Surrogate-model predictions

Compound	Theory	Remark	Result
Si(110)/TbNiSb(110) stack	ML-estimated r²SCAN+rVV10	-	work of separation per unit area 2.14 J/m2
Pd(110)/VB2(10-11) stack	ML-estimated r²SCAN+rVV10	-	work of separation per unit area 3.73 J/m2
HoTl(100)/cubic C(111) stack	ML-estimated r²SCAN+rVV10	this method failed a lab check: work of separation	work of separation per unit area 4.43 J/m2
Pm-3m MgPd(110) on P63/mmc Dy(0001)	ML-estimated r²SCAN+rVV10	-	work of separation per unit area 2.46 J/m2
rhombohedral Ga2O3(10-11)/SrCaSi(100) stack	ML-estimated r²SCAN+rVV10	-	work of separation per unit area 2.33 J/m2
Pnma NiGe(011) on Im-3m Nb(110)	ML-estimated r²SCAN+rVV10	-	work of separation per unit area 3.41 J/m2
Pm-3m TmIn3(100) on Pmn21 Te2SO7(010)	ML-estimated r²SCAN+rVV10	this method failed a lab check: work of separation	work of separation per unit area 1.17 J/m2
Pt2Si(100)/InGaO3(11-20) stack	ML-estimated r²SCAN+rVV10	this method failed a lab check: work of separation	work of separation per unit area 1.82 J/m2
YSi(111)/SrMg2Sb2(10-11) stack	ML-estimated r²SCAN+rVV10	this method failed a lab check: work of separation	work of separation per unit area 0.97 J/m2
TeO2(100)/AlN(10-10) stack	ML-estimated r²SCAN+rVV10	-	work of separation per unit area 1.94 J/m2
film of Rh(111) on Al-terminated Ta2AlC(0001) (211 MAX structure)	ML-estimated r²SCAN+rVV10	this method has passed no lab check, and failed one on pairs that react	interface separation energy 5.15 J/m2
Nd(0001)/HfRu(111) stack	ML-estimated r²SCAN+rVV10	-	work of separation per unit area 3.46 J/m2